| Formula | Symmetry | Case | Functional | Remark | Result |
|---|---|---|---|---|---|
| orthorhombic K₄Zn₂SnGe | Amm2 | vacant Ge site, defect formation energy minimized over growth conditions | ML-r2SCAN with HSE06 band edges | further charges may be stable | defect formation energy at mid-gap 1.05 eV |
| trigonal BiIn₃Te₆ | P3m1 | interstitial H atom, defect formation energy minimized over growth conditions | ML-r2SCAN+rVV10 with HSE06 band edges | further charges may be stable | defect formation energy at mid-gap 1.24 eV |
| cubic Ca₃SnO | Pm-3m | Cs atom occupying a Ca lattice site, defect formation energy minimized over growth conditions | ML-r2SCAN with HSE06 band edges | further charges may be stable | defect formation energy at mid-gap 1.78 eV |
| monoclinic SiS₂ | P2₁/c | N atom occupying a S lattice site, defect formation energy minimized over growth conditions | ML-r2SCAN+rVV10 with HSE06 band edges | further charges may be stable | defect formation energy at mid-gap 1.71 eV |
| sulvanite-type Cu₃VSe₄ | - | Bi atom occupying a Se lattice site, defect formation energy minimized over growth conditions | ML-r2SCAN with HSE06 band edges | further charges may be stable | defect formation energy at mid-gap 1.71 eV |
| rhombohedral SrTa₂Sb₂O₉ | R32 | interstitial H atom | an ML model of the study of a defect (r2SCAN+rVV10, against HSE06's band edges) | further charges may be stable | E_f(defect) at EF = (EV + EC)/2 for the most favorable chemical potentials 0.51 eV |
| Ag3AuSe2 | I4132 | N on Se's site, in the growth that favours it most | ML-r2SCAN with HSE06 band edges | further charges may be stable | defect formation energy at mid-gap 3.96 eV |
| AgHg2BS4 | Pmn21 | interstitial H | an ML model of the study of a defect (r2SCAN, against HSE06's band edges) | further charges may be stable | E_f(defect) at EF = (EV + EC)/2 for the most favorable chemical potentials 0.73 eV |
| alpha-Mg₂C₃ | - | interstitial H atom | an ML model of the study of a defect (r2SCAN, against HSE06's band edges, with one trapped carrier's self-interaction removed) | further charges may be stable | E_f(defect) at EF = (EV + EC)/2 for the most favorable chemical potentials 1.56 eV |
| rhombohedral InMo₃F₁₂ | R-3 | O atom occupying a F lattice site, defect formation energy minimized over growth conditions | ML-r2SCAN with HSE06 band edges | further charges may be stable | defect formation energy at mid-gap 0.94 eV |
| tetragonal Ca₄Bi₂O | I4/mmm | interstitial B atom | an ML model of the study of a defect (r2SCAN+rVV10, against HSE06's band edges) | further charges may be stable | E_f(defect) at EF = (EV + EC)/2 for the most favorable chemical potentials 3.37 eV |
| orthorhombic BaMgTe₂O₆ | Cmcm | Y atom occupying a Ba lattice site, defect formation energy minimized over growth conditions | ML-r2SCAN with HSE06 band edges | further charges may be stable | defect formation energy at mid-gap 1.65 eV |
| monoclinic BaZn₂(AsO₄)₂ | P2₁/c | interstitial H atom, defect formation energy minimized over growth conditions | ML-r2SCAN with HSE06 band edges | further charges may be stable | defect formation energy at mid-gap 0.45 eV |
| monoclinic Mg₂Ge₃O₈ | C2/m | Tb atom occupying a Mg lattice site, defect formation energy minimized over growth conditions | ML-r2SCAN with HSE06 band edges | further charges may be stable | defect formation energy at mid-gap 0.37 eV |
| tetragonal GeS₂ | I-42d | As atom occupying a Ge lattice site, defect formation energy minimized over growth conditions | ML-r2SCAN with HSE06 band edges | further charges may be stable | defect formation energy at mid-gap 1.11 eV |
| trigonal Pb₂(BO₃)Br | P321 | Al atom occupying a B lattice site, defect formation energy minimized over growth conditions | ML-r2SCAN with HSE06 band edges | further charges may be stable | defect formation energy at mid-gap 1.05 eV |